Task: estimate the ML-DFT (r2SCAN) result for BaCaGe (Pnma).
Answer: first-moment Debye temperature 212 K

Task: estimate the ML-DFT (r2SCAN) result for orthorhombic TlH2AsO3 (No. 33).
Answer: first-moment Debye temperature 1232 K

Q: What does ML-r2SCAN+rVV10 give for trigonal CaSr2S3 (No. 164)?
A: The first-moment Debye temperature is 337 K.

Task: estimate the ML-r2SCAN+U+rVV10 result for FeAl2O4 (Imma).
Answer: first-moment Debye temperature 845 K

Q: What does ML-DFT (r2SCAN) give for NdPoF (P4/nmm)?
A: The first-moment Debye temperature is 261 K.

Task: estimate the ML-r2SCAN+rVV10 result for tetragonal SrTl4I6 (No. 128).
Answer: first-moment Debye temperature 125 K

Task: estimate the ML-DFT (r2SCAN) result for cubic Ni2FeMo3C (No. 227).
Answer: first-moment Debye temperature 478 K

Task: estimate the ML-DFT (r2SCAN) result for orthorhombic InAuSr (No. 62).
Answer: first-moment Debye temperature 172 K

Task: estimate the ML-DFT (r2SCAN) result for CsCl-type sodium fluoride.
Answer: first-moment Debye temperature 407 K

Task: estimate the ML-r2SCAN+rVV10 result for hexagonal CaCs6S4 (No. 186).
Answer: first-moment Debye temperature 201 K

Task: estimate the ML-r2SCAN+rVV10 result for NaHgI3 (Pna21).
Answer: first-moment Debye temperature 147 K

Q: What does ML-r2SCAN+rVV10 give for triclinic Bi2Sr9Te6 (No. 2)?
A: The first-moment Debye temperature is 175 K.